Task: estimate the ML-HSE06+SOC result for the GaP$_{0.125}$As$_{0.875}$/AlP interface grown on GaAs(001) (remark: this method failed a lab check).
Answer: valence band step from AlP to GaAs$_{0.875}$P$_{0.125}$ 0.9 eV

Q: What does ML-r2SCAN give for crystalline Ru$_3$Ir on a-ZrO$_2$ (remark: a learned potential made the glass; this method failed a lab check)?
A: The effective gate work function φ$_m$,eff is 4.7 eV.

Q: What does ML-r²SCAN+rVV10 give for ScRh$_3$(110) [Pm$\bar{3}$m]/RbO(011) [Immm] (remark: this method failed a lab check)?
A: The work of separation is 1.0 J/m².

Q: What does ML-r²SCAN+rVV10 with HSE06 band edges give for PdF$_4$(100) [Fdd2]/SrV$_2$O$_6$(001) [Pnma]?
A: The valence band step from SrV$_2$O$_6$ to PdF$_4$ is -0.6 eV.

Task: estimate the ML-r²SCAN+rVV10 result for zinc difluoride (P4$_2$/mnm).
Answer: bulk modulus B 120 GPa

Q: What does ML-r2SCAN give for vanadium antimonide(10$\bar{1}$0) (P6$_3$/mmc)?
A: The electron work function is 4.8 eV.

Task: estimate the ML-r²SCAN+D4 result for AsPS$_3$(100) (P2$_1$/c).
Answer: specific surface energy 0.1 J/m²

Task: estimate the ML-r2SCAN result for GaLa$_2$P$_3$ (C2/c).
Answer: electron effective mass m* 0.5 m0

Q: What does ML-HSE06 give for AlNaRb$_2$O$_3$ (P$\bar{1}$)?
A: The estimated band gap E$_g$ is 4.5 eV.

Q: What does ML-HSE06+SOC give for the GaSb$_{0.8125}$As$_{0.1875}$/In$_{0.125}$Al$_{0.875}$As$_{0.5}$Sb$_{0.5}$ interface grown on In$_{0.875}$Al$_{0.125}$As(001) (remark: this method failed a lab check)?
A: The conduction band step from GaAs$_{0.1875}$Sb$_{0.8125}$ to In$_{0.125}$Al$_{0.875}$As$_{0.5}$Sb$_{0.5}$ is 0.4 eV.

Q: What does ML-r²SCAN+rVV10 give for In5Bi16 (C2/m)?
A: The bulk modulus B is 41 GPa.

Q: What does ML-r2SCAN give for BeCu$_{11}$Sr$_4$O$_{16}$(101) (I$\bar{4}$2m)?
A: The specific surface energy is 1.1 J/m².

Task: estimate the ML-r²SCAN+U result for Fe$_4$SrSb$_2$O$_{12}$ (P$\bar{1}$) (remark: without LO-TO splitting).
Answer: maximum zone-center phonon frequency (no LO-TO splitting) 763 1/cm

Task: estimate the ML-r2SCAN result for AgAl on amorphous HfO2 (remark: a learned potential made the glass).
Answer: work of adhesion W$_{ad}$ for rigid separation 1.7 J/m²

Task: estimate the ML-r²SCAN with hybrid band edges result for a-Ca$_{0.9}$Al$_{0.1}$O$_{1.05}$ in contact with GaN (remark: a learned potential made the glass; this method failed a lab check).
Answer: conduction-band offset ΔE$_c$ (Ca$_{0.9}$Al$_{0.1}$O$_{1.05}$ relative to GaN) 1.2 eV

Q: What does ML-r²SCAN+rVV10 with HSE06 band edges give for the interface between Pt$_3$Sn(111) and BaO-terminated cubic perovskite-structured BaZrO$_3$(001)?
A: The electron Schottky barrier is 2.2 eV.

Task: estimate the ML-r2SCAN result for ZnAl2Se2S2 (C2) (at 300 K).
Answer: isotopically pure κ$_{ph}$ 11 W m⁻¹ K⁻¹

Q: What does ML-DD-RSH-CAM give for interstitial H in AlTaO4 (I41md) (remark: further charges may be stable)?
A: The ε(+/0) − E$_v$ is 4.6 eV.

Q: What does ML-r²SCAN+U give for Cr$_2$PO$_4$F (P2$_1$/c) (at T = 300 K)?
A: The isotopically pure κ$_{ph}$ is 4 W m⁻¹ K⁻¹.

Q: What does ML-r²SCAN with HSE06 band edges give for a vanadium antisite on the Nb site in Wadsley–Roth VNb$_9$O$_{25}$ (remark: further charges may be stable)?
A: The ε(0/-) − E$_v$ is 2.6 eV.

Q: What does ML-r²SCAN+rVV10 give for LaH$_2$(111) [Fm$\bar{3}$m]/BaTiO$_3$(110) [P4mm] (remark: this method failed a lab check)?
A: The work of separation is 1.6 J/m².

Task: estimate the ML-r²SCAN0 result for Hg$_7$CaCs$_{16}$F$_{32}$ (Pmmm).
Answer: E$_f$ -2.6 eV/atom

Q: What does ML-r2SCAN give for non-crystalline Ta$_{0.33}$Hf$_{0.3}$La$_{0.24}$Nb$_{0.13}$O$_{2.11}$ (remark: a learned potential made the glass)?
A: The static relative permittivity ε$_r$ is 20.

Task: estimate the ML-r2SCAN result for Ta$_3$Ba$_2$O$_9$ (I$\bar{4}$m2).
Answer: estimated band gap E$_g$ 0.0 eV

Task: estimate the ML-r²SCAN+D3 result for non-crystalline Se$_{0.57}$Ge$_{0.19}$Al$_{0.13}$As$_{0.11}$ (remark: a learned potential made the glass).
Answer: estimated E$_g$ (without band tails) 1.8 eV

Q: What does ML-r²SCAN+rVV10 give for non-crystalline Te$_{0.87}$As$_{0.07}$Sb$_{0.06}$ (remark: a learned potential made the glass)?
A: The E-modulus is 19 GPa.

Task: estimate the ML-r2SCAN result for a dilute Se dopant in niobium metal.
Answer: impurity solution energy relative to its pure element -0.8 eV

Task: estimate the ML-r²SCAN+rVV10 with HSE06 band edges result for SnF$_4$(001) [I4/mmm]/CuI(110) [F$\bar{4}$3m].
Answer: valence band step from CuI to SnF$_4$ -5.2 eV

Q: What does ML-r²SCAN+rVV10 with HSE06 band edges give for P-4m2 InGaSb2(112) [zincblende (110)] on P-6m2 InSe(0001)?
A: The valence band step from InSe to InGaSb$_2$ is 1.1 eV.

Q: What does ML-r²SCAN+rVV10 give for sodium cadmium phosphate (Pnma)?
A: The effective hole mass is 2.8 m0.

Task: estimate the ML-r²SCAN+rVV10 result for amorphous Te57Pb21La14Al8 oxide (remark: a learned potential made the glass).
Answer: mass density 6.0 g cm⁻³

Q: What does ML-r²SCAN with HSE06 band edges give for V$_{\mathrm{K}}$ in CaK$_2$P$_2$O$_6$ (C2/m) (optimal growth conditions for forming the defect) (remark: further charges may be stable)?
A: The formation energy (E$_F$ = E$_g$/2) is -0.7 eV.